{"formula": "ZnO (0001)B/cubic C (111) stack", "xc": "ML-r2SCAN+rVV10 with HSE06 band edges", "valence band offset Ev(film) − Ev(substrate) [eV]": -0.16}